crystal  symmetry  case  theory  remark  result
amorphous Hf37Nb24N22La17 oxide  -  -  ML-r2SCAN+rVV10  a learned potential made the glass  mass density (ρ) 6.50 g cm⁻³
largely disordered HfNi/a-HfO2 interface, interfacial oxygen 2 nm⁻²  -  -  ML-r²SCAN  a learned potential made the glass; this method failed a lab check  WF_eff 3.63 eV
RuRhPt4  P4/mmm  -  ML-r²SCAN  -  compression modulus 275 GPa
tetragonal chromium tin niobium oxide CrSnNbO6  P4_2nm, #102  -  ML-HSE06  -  predicted bandgap 3.48 eV
amorphous La92Si8 oxide  -  -  ML-r2SCAN+rVV10  a learned potential made the glass  ΔE_f -3.64 eV per atom
orthorhombic AgSbO(NbO3)2(100)  Cmcm, #63  from the bulk band edges  ML-r2SCAN+rVV10  -  E_vac − E_VBM 5.32 eV
hexagonal BaLaBeO3F  P-6m2, #187  -  ML-HSE06  -  predicted bandgap 4.88 eV
tetragonal V2OCl2  I4/mmm, #139  -  ML-r2SCAN+rVV10  -  shear modulus 23.6 GPa
monoclinic magnesium mercury telluride MgHgTe2  C2/c, #15  -  ML-r²SCAN  -  static relative permittivity 15.2
Ti5Si3/c-BN(110) stack  -  -  ML-r2SCAN with HSE06 band edges  this method failed a lab check  Schottky barrier Φ_n 3.12 eV
tetragonal FrTa(PO4)2  P-4m2, #115  -  ML-r²SCAN  without LO-TO splitting  top zone-centre optical mode 1252 cm^-1
orthorhombic Mn4Ni6SnTeO18  Pnma, #62  evaluated at temperature T = 300 K  ML-r2SCAN+U  -  lattice thermal conductivity κ_l in the absence of isotopic disorder 5.8 W m-1 K-1